Surrogate-model predictions

{"formula": "Mg-terminated magnesium diboride (0001) (aluminium diboride structure) covered by nickel(111)", "xc": "ML-r2SCAN+rVV10", "remark": "this method has passed no lab check, and failed one on pairs that react", "ideal work of separation [J/m²]": 3.5}
{"formula": "film of hexagonal nickel arsenide (10-11) on orthorhombic Pt2Ge3(100)", "xc": "ML-r2SCAN+rVV10", "ideal work of separation [J/m²]": 2.3}
{"formula": "Pm-3m CsBr(100) on I-42d CdSiAs2(101)", "xc": "ML-r2SCAN+rVV10", "ideal work of separation [J/m²]": 0.4}
{"formula": "film of skutterudite iridium triantimonide (110) on cubic ruthenium ditelluride (110)", "xc": "ML-r2SCAN+rVV10", "ideal work of separation [J/m²]": 1.6}
{"formula": "film of rhombohedral perovskite LaCuO3(11-20) on monoclinic Pt3Si(10-1)", "xc": "ML-r2SCAN+rVV10", "ideal work of separation [J/m²]": 2.6}
{"formula": "film of tantalum nitride (10-10) (P-62m) on tetragonal cobalt distannide (110)", "xc": "ML-r2SCAN+rVV10", "ideal work of separation [J/m²]": 2.5}
{"formula": "film of cubic HfPdSn(100) on cubic iron monosilicide (100)", "xc": "ML-r2SCAN+rVV10", "ideal work of separation [J/m²]": 2.9}
{"formula": "film of cubic carbon(100) on cubic lead fluoride (111)", "xc": "ML-r2SCAN+rVV10", "ideal work of separation [J/m²]": 0.9}
{"formula": "film of rhombohedral nickel carbide (01-12) on D8m pentatungsten trisilicide (110)", "xc": "ML-r2SCAN+rVV10", "ideal work of separation [J/m²]": 4.8}
{"formula": "film of hexagonal vanadium aluminum carbide (0001) on cubic ytterbium(100)", "xc": "ML-r2SCAN+rVV10", "ideal work of separation [J/m²]": 2.6}
{"formula": "film of cubic Laves phase YRh2(100) on CsCl-type TbMg(100)", "xc": "ML-r2SCAN+rVV10", "ideal work of separation [J/m²]": 3.6}
{"formula": "film of MgCu2-type ZrW2(100) on ilmenite-type calcium stannate (10-14)", "xc": "ML-r2SCAN+rVV10", "remark": "this method failed a lab check: work of separation", "ideal work of separation [J/m²]": 2.7}
{"formula": "Fm-3m Ca(111) on Fm-3m Ac(111)", "xc": "ML-r2SCAN+rVV10", "ideal work of separation [J/m²]": 1.2}
{"formula": "R-3m PtCoO2(0001) on P63mc MgTe(11-20)", "xc": "ML-r2SCAN+rVV10", "remark": "this method failed a lab check: work of separation", "ideal work of separation [J/m²]": 2.6}
{"formula": "Pm-3m Ti3InN(100) on Fm-3m BaSe(100)", "xc": "ML-r2SCAN+rVV10", "remark": "this method failed a lab check: work of separation", "ideal work of separation [J/m²]": 0.8}
{"formula": "film of hexagonal Nb3Se4(10-10) on t-ZrO2(100)", "xc": "ML-r2SCAN+rVV10", "remark": "this method failed a lab check: work of separation", "ideal work of separation [J/m²]": 1.6}
{"formula": "Fm-3m Ag(111) on Fm-3m Au(100)", "xc": "ML-r2SCAN+rVV10", "ideal work of separation [J/m²]": 2.4}
{"formula": "film of hexagonal Sc5Ge3(10-10) on hexagonal palladium monotelluride (10-10)", "xc": "ML-r2SCAN+rVV10", "ideal work of separation [J/m²]": 2.5}
{"formula": "film of CsCl-type ErMg(110) on trigonal dititanium oxide (0001)", "xc": "ML-r2SCAN+rVV10", "ideal work of separation [J/m²]": 3.1}
{"formula": "film of rhombohedral PdCoO2(01-12) on pyrite-type palladium diarsenide (110)", "xc": "ML-r2SCAN+rVV10", "ideal work of separation [J/m²]": 1.5}
{"formula": "film of monoclinic Ir4Si5(001) on orthorhombic molybdenum trioxide (100)", "xc": "ML-r2SCAN+rVV10", "remark": "this method failed a lab check: work of separation", "ideal work of separation [J/m²]": 2}
{"formula": "film of tetragonal Zr2Ni(101) on CsCl-type ErMg(100)", "xc": "ML-r2SCAN+rVV10", "ideal work of separation [J/m²]": 2.7}
{"formula": "film of cubic NiMnSb(111) on orthorhombic Sr2PdO3(001)", "xc": "ML-r2SCAN+rVV10", "remark": "this method failed a lab check: work of separation", "ideal work of separation [J/m²]": 2.2}
{"formula": "film of B35 CoSn(0001) on cubic HfW2(111)", "xc": "ML-r2SCAN+rVV10", "ideal work of separation [J/m²]": 5.4}
{"formula": "film of tetragonal Ga2AsP(100) [zincblende (110)] on cubic barium magnesium tungstate (100)", "xc": "ML-r2SCAN+rVV10", "ideal work of separation [J/m²]": 0.9}
{"formula": "Cmcm YGe3(001) on Pm-3m MgAu(111)", "xc": "ML-r2SCAN+rVV10", "ideal work of separation [J/m²]": 1.8}
{"formula": "P-6m2 MoP(10-11) on P4/nbm BaAl2Te4(100)", "xc": "ML-r2SCAN+rVV10", "remark": "this method failed a lab check: work of separation", "ideal work of separation [J/m²]": 1.4}
{"formula": "film of cubic iron(110) on rhombohedral boron subphosphide (0001)", "xc": "ML-r2SCAN+rVV10", "remark": "this method failed a lab check: work of separation", "ideal work of separation [J/m²]": 4}
{"formula": "P63/mmc Ti2InN(0001) on P63/mcm Hf5Si3(0001)", "xc": "ML-r2SCAN+rVV10", "ideal work of separation [J/m²]": 4.6}
{"formula": "Pm-3m CoAl(110) on Pnma Ni2Si(100)", "xc": "ML-r2SCAN+rVV10", "ideal work of separation [J/m²]": 3.8}
{"formula": "titanium disilicide (001) (C54 structure) covered by cobalt(0001)", "xc": "ML-r2SCAN+rVV10", "remark": "this method has passed no lab check, and failed one on pairs that react", "ideal work of separation [J/m²]": 4.4}
{"formula": "film of indium monoselenide (0001) (P-6m2) on hexagonal cadmium sulfide (10-10)", "xc": "ML-r2SCAN+rVV10", "ideal work of separation [J/m²]": 0.3}